# Output of a DFT surrogate for known or invented materials (not simulated directly)

Within an ML model of a dielectric-dependent hybrid + spin-orbit coupling, β-AlGaO3/β-(Al0.75Ga0.25)2O3, (010) orientation, at the in-plane lattice constant of β-Al1.25Ga0.75O3 (remark: this method failed a lab check) is found to have a conduction-band edge of β-Al1.5Ga0.5O3 above that of β-AlGaO3 of 0.41 eV. Within ML-r²SCAN, the (110) surface of La4Sn2Bi in I-42d is found to have a workfunction of 3.24 eV. Within ML-r2SCAN+U, KMo2O12P3 in No. 60 (remark: without LO-TO splitting) is found to have a highest optical phonon frequency at Γ of 1244 cm⁻¹. Pt7Cu on Si(110) was studied in ML-r²SCAN, where its interface energy equals -3.39 J/m2.